| formula | space group | system | method | result |
|---|---|---|---|---|
| CsBe2(GaO3)F2 | R32 | T = 300 K | ML-r2SCAN | isotopically pure lattice thermal conductivity 3.4 W/mK |
| Ag2Cd3P10 | R3m | at 300 K | ML-r2SCAN+rVV10 | isotopically pure lattice thermal conductivity 1.20 W/mK |
| Al2Ni6CO11 | R-3 | T = 300 K | ML-r2SCAN+U | isotopically pure lattice thermal conductivity 15.4 W/mK |
| BaHg2O2Br2 | P4/mbm | T = 300 K | ML-r2SCAN | isotopically pure lattice thermal conductivity 0.95 W/mK |
| BaAgScTe2Se | Fdd2 | - | ML-r2SCAN | r2SCAN-BTE orientationally averaged lattice thermal conductivity at 300 K in the isotopically pure limit 0.81 W/mK |
| Rb2Cs2HgAs2 | R-3m | T = 300 K | ML-r2SCAN+rVV10 | isotopically pure lattice thermal conductivity 0.63 W/mK |
| SrIn2GaCu3P10 | F222 | - | ML-r2SCAN+rVV10 | r2SCAN-BTE orientationally averaged lattice thermal conductivity at 300 K in the isotopically pure limit 2.31 W/mK |
| TlCdAsSe3 | Pmn21 | T = 300 K | ML-r2SCAN+rVV10 | isotopically pure lattice thermal conductivity 0.39 W/mK |
| Y2HfS5 | Pnma | T = 300 K | ML-r2SCAN+rVV10 | isotopically pure lattice thermal conductivity 3.7 W/mK |
| Cs2Sn2Te3 | I213 | at 300 K | ML-r2SCAN+rVV10 | isotopically pure lattice thermal conductivity 0.246 W/mK |
| Ba8CoTi3Si8O32 | P4 | at 300 K | ML-r2SCAN+U | isotopically pure lattice thermal conductivity 1.43 W/mK |
| SrMgSbF | P4/nmm | T = 300 K | ML-r2SCAN | isotopically pure lattice thermal conductivity 3.19 W/mK |
| ZnAl2TiN4 | I-42m | temperature: 300 | ML-r2SCAN | r2SCAN-BTE orientationally averaged lattice thermal conductivity at 300 K in the isotopically pure limit 61 W/mK |
| La7GaO12 | I4/m | - | ML-r2SCAN | r2SCAN-BTE orientationally averaged lattice thermal conductivity at 300 K in the isotopically pure limit 3.7 W/mK |
| BaSr2SnS4 | Cm | temperature: 300 | ML-r2SCAN | r2SCAN-BTE orientationally averaged lattice thermal conductivity at 300 K in the isotopically pure limit 1.67 W/mK |
| Mg2CdTe3 | Cc | - | ML-r2SCAN | r2SCAN-BTE orientationally averaged lattice thermal conductivity at 300 K in the isotopically pure limit 5.0 W/mK |